Estimates for ideal, clean interfaces

## hexagonal Na3Sb(0001) on trigonal Li2CeP2(0001)
ML-r²SCAN+rVV10 results
work of separation: 0.49 J/m²

## cubic ScAl3(100) on cubic Pd13Te3(100)
ML-r²SCAN+rVV10 results
work of separation: 4.28 J/m²

## monoclinic As2Te3(001) on γ-Li3PO4(100)
ML-r²SCAN+rVV10 results
work of separation: 0.24 J/m²

## B2 TiTc(110) on orthorhombic BaZnOS(110)
ML-r²SCAN+rVV10 results
remark: this method failed a lab check: work of separation
work of separation: 2.55 J/m²